# Properties predicted by machine learning for possibly hypothetical materials

[ML-r²SCAN] ScIrAl (space group #129): formation energy per atom = -0.93 eV/atom
[ML-r²SCAN] RuPtAsP (space group Cm), (11-2) surface: γ_surf = 1.07 J/m2
[ML-r2SCAN+rVV10 with HSE06 band edges] ML GeSe/Bi (0001) interface (remark: this method failed a lab check): φBn = 0.96 eV
[ML-r2SCAN+rVV10] film of rhombohedral InF3 (01-12) on monoclinic As2Se3 (010) (remark: this method failed a lab check): work of separation (WoS) = 0.31 J/m2
[an ML model of a dielectric-dependent hybrid with spin–orbit coupling] β-Al1.5In0.25Ga0.25O3/β-Al1.25Ga0.75O3 heterojunction on β-Al0.75In0.25GaO3(001) (remark: this method failed a lab check): conduction band offset of β-Al1.25Ga0.75O3 with respect to β-Al1.5In0.25Ga0.25O3 = 0.21 eV
[ML-r2SCAN with HSE06 band edges] NiAs on ZnS(110) (remark: this method failed a lab check): φBn = 1.67 eV
[ML-r²SCAN] Fe in the Cu matrix (T = 750 K): ΔG_seg at grain boundaries = -0.14 eV
[ML-r2SCAN with HSE06 band edges] FeB4 on GaAs(001) (remark: this method failed a lab check): φBn = 0.61 eV